Machine-learning estimates, not calculations

crystal	system	method	binding energy evaluated at the conduction band's bottom [eV]
beta-Ga2O3	nearest-neighbour configuration of the Re_Ga substitutional defect and N at a site normally held by O	estimated HSE06	0.22